Estimates for ideal, clean interfaces

V3Si (111) grown on LaCu2 (10-10)
functional: ML-predicted r²SCAN+rVV10
work of separation: 3.51 J m⁻²

P63/mmc Ru(10-10) on F-43m BeTe(110)
functional: ML-predicted r²SCAN+rVV10
remark: this method failed a lab check: work of separation
work of separation: 2.04 J m⁻²